Calculated results with some random noise added

monoclinic HfO2 in P21/c, pair made of a Sr atom occupying a Hf lattice site and an interstitial H atom; approximate DFT-HSE06 (remark: the host may rearrange around Sr_Hf–H_i(+1)); transition level above valence band (+1/-1): 0.62 eV